Surrogate-model predictions

alpha-quartz GeO2 (P3121), Fe on Ge's site next to Sn on Ge's site by ML-DFT-HSE06 => association energy for Fe_Ge^{+1} + Sn_Ge^{0} → (Fe_Ge-Sn_Ge)^{+1} (isolated defects minus complex) 0.17 eV
quartz (silica) (P3_221, No. 154), arsenic-boron pair (As_Si–B_Si) by surrogate DFT-HSE06 => association energy for As_Si^{+1} + B_Si^{-1} → (As_Si-B_Si)^{0} (isolated defects minus complex) 1.44 eV
diamond cubic Si (Fd-3m), interstitial Cr next to interstitial H by surrogate DFT-HSE06 => association energy for Cr_i^{+1} + H_i^{-1} → (Cr_i-H_i)^{0} (isolated defects minus complex) 1.61 eV
sinoite (disilicon dinitride oxide), chlorine-copper pair (Cl_N–Cu_Si) by ML-estimated DFT-HSE06 => association energy for Cl_N^{+2} + Cu_Si^{-1} → (Cl_N-Cu_Si)^{+1} (isolated defects minus complex) 3.06 eV
cubic ceria, fluorine-fluorine pair (F_O–F_O) by ML-estimated DFT-HSE06 => association energy for EF at midgap (isolated defects minus complex) -0.08 eV
anatase titanium dioxide (I4_1/amd, No. 141), beryllium-strontium pair (Be_Ti–Sr_Ti) by surrogate DFT-HSE06 => association energy for EF at the CBM (isolated defects minus complex) 0.13 eV
bixbyite In2O3 (Ia-3), Hf on In's site next to a vacancy of In by estimated DFT-HSE06 => association energy for Hf_In^{+1} + v_In^{0} → (Hf_In-v_In)^{+1} (isolated defects minus complex) 0.49 eV
C-type yttrium oxide, lanthanum-silicon pair (La_Y–Si_Y) by ML-DFT-HSE06 => association energy for La_Y^{0} + Si_Y^{+1} → (La_Y-Si_Y)^{+1} (isolated defects minus complex) 0.3 eV